Estimated by a model fitted to DFT

1. hexagonal Re (10-10) grown on orthorhombic Sc2Te3 (001): ML-predicted r2SCAN+rVV10 (remark: this method failed a lab check: work of separation) work of separation 1.49 J/m²
2. cubic Co2MnSi (110) grown on perovskite GdScO3 (001): ML-predicted r2SCAN+rVV10 (remark: this method failed a lab check: work of separation) work of separation 1.85 J/m²
3. rhombohedral BiI3 (01-12) grown on trigonal La2O2S (01-11): ML-predicted r2SCAN+rVV10 work of separation 0.49 J/m²
4. cubic TaIr3 (100) grown on orthorhombic FeP2 (101): ML-predicted r2SCAN+rVV10 (remark: this method failed a lab check: work of separation) work of separation 5.1 J/m²